Machine-learning estimates, not calculations

With estimated r2SCAN+rVV10, we obtain for PbI2(0001) covered by AlP(110) an ideal work of separation (W_sep) of 0.2 J/m².
Calculations on SnO2(100) covered by Rh(111) with estimated r2SCAN+rVV10 (remark: this method failed a lab check: work of separation) yield an ideal work of separation (W_sep) of 1.64 J/m².
With estimated r2SCAN+rVV10, we obtain for CuAlSe2(110) covered by LaH2(110) (remark: this method failed a lab check: work of separation) an ideal work of separation (W_sep) of 1.41 J/m².
Calculations on LaSeF(10-10) covered by NdCd(100) with estimated r2SCAN+rVV10 (remark: this method failed a lab check: work of separation) yield an ideal work of separation (W_sep) of 1.29 J/m².
With estimated r2SCAN+rVV10, we obtain for P-62m Pd2Ge(11-21) on I4/mmm KAgO(101) (remark: this method failed a lab check: work of separation) an ideal work of separation (W_sep) of 1.28 J/m².
With estimated r2SCAN+rVV10, we obtain for Ir(001) on TaN-ended Ta2N(11−21) (ε-Fe2N structure) (remark: this method has passed no lab check, and failed one on pairs that react) a separation work of 6.02 J/m².
Calculations on Fm-3m Ac(100) on Cmcm ZrSi(010) with estimated r2SCAN+rVV10 yield an ideal work of separation (W_sep) of 1.98 J/m².
With estimated r2SCAN+rVV10, we obtain for Cu2ZnGeS4(110) covered by TbMg(100) (remark: this method failed a lab check: work of separation) an ideal work of separation (W_sep) of 3.29 J/m².
Calculations on SrF2(111) covered by NiAs(10-10) with estimated r2SCAN+rVV10 (remark: this method failed a lab check: work of separation) yield an ideal work of separation (W_sep) of 0.23 J/m².
Calculations on Fm-3m RbBr(100) on Pnma Ca2Sn(100) with estimated r2SCAN+rVV10 yield an ideal work of separation (W_sep) of 0.6 J/m².
With estimated r2SCAN+rVV10, we obtain for YInO3(10-10) covered by GdInO3(10-10) an ideal work of separation (W_sep) of 3.11 J/m².
With estimated r2SCAN+rVV10, we obtain for P6/mmm MgB2(0001) on Pm-3m ScPt(111) an ideal work of separation (W_sep) of 4.08 J/m².
With estimated r2SCAN+rVV10, we obtain for TiS2(0001) covered by LaPd3(111) (remark: this method failed a lab check: work of separation) an ideal work of separation (W_sep) of 1.78 J/m².
Calculations on VN(100) covered by Tm(10-11) with estimated r2SCAN+rVV10 yield an ideal work of separation (W_sep) of 2.91 J/m².
Calculations on LaScO3(100) covered by InP(110) with estimated r2SCAN+rVV10 yield an ideal work of separation (W_sep) of 1.29 J/m².
With estimated r2SCAN+rVV10, we obtain for R-3m RbHoS2(10-11) on Fm-3m Mg2Si(111) an ideal work of separation (W_sep) of 0.51 J/m².
With estimated r2SCAN+rVV10, we obtain for F-43m CdS(111)A on P63/mmc WS2(0001) an ideal work of separation (W_sep) of 0.33 J/m².
With estimated r2SCAN+rVV10, we obtain for ZnAl2S4(100) covered by SiO2(001) [P4_12_12] an ideal work of separation (W_sep) of 2.43 J/m².
Calculations on Im-3m Mo(111) on P63/mmc Ru(0001) with estimated r2SCAN+rVV10 yield an ideal work of separation (W_sep) of 4.94 J/m².
Calculations on CuZn(110) in contact with W2B(101) with estimated r2SCAN+rVV10 (remark: this method has passed no lab check, and failed one on pairs that react) yield a separation work of 3.7 J/m².
Calculations on CuAl2(211) covered by Zr5Al3C(10-11) with estimated r2SCAN+rVV10 yield an ideal work of separation (W_sep) of 3.41 J/m².
Calculations on AgScO2(0001) covered by Pd7Se4(110) with estimated r2SCAN+rVV10 (remark: this method failed a lab check: work of separation) yield an ideal work of separation (W_sep) of 1.84 J/m².
With estimated r2SCAN+rVV10, we obtain for Pm-3n Nb3Pt(110) on I-43m Pd16S7(110) an ideal work of separation (W_sep) of 4.41 J/m².
Calculations on Fm-3m Cu(100) on I41/amd LuVO4(110) with estimated r2SCAN+rVV10 (remark: this method failed a lab check: work of separation) yield an ideal work of separation (W_sep) of 0.86 J/m².